ML estimates for real and hypothetical materials (not first-principles results):

Task: estimate the ML-r2SCAN+rVV10 result for NiBr2(0001)/TaN(10-10) (P-62m), fit 2 (remark: this method failed a lab check).
Answer: work of separation 1.2 J/m^2